Estimated by a model fitted to DFT

We ran ML-estimated r²SCAN+rVV10 on YGe (010) on a magnesium silicon arsenide (110) substrate (remark: this method failed a lab check: work of separation) and found that its ideal work of separation is 1.53 J/m².

When perovskite calcium stannate (001) on a sodium chloride (110) substrate is calculated with ML-estimated r²SCAN+rVV10, the ideal work of separation is 0.94 J/m².

We ran ML-estimated r²SCAN+rVV10 on Fm-3m ErSb(100) on Fd-3m ScNi2(111) and found that its ideal work of separation is 2.37 J/m².

When a film of scandium (0001) on yttrium orthoaluminate (001) (orthorhombic perovskite structure) is calculated with ML-estimated r²SCAN+rVV10 (remark: this method failed a lab check: a work of adhesion's change between two substrates), the ideal work of separation is 2.52 J/m².